# Properties predicted by machine learning for known or invented materials (not first-principles results)

Crystal	Theory	Remark	Mean coordination number
CoNiB metallic glass (atomic ratio Co:Ni:B = 62:12:26)	ML-r2SCAN meta-GGA	a learned potential made the glass	12.0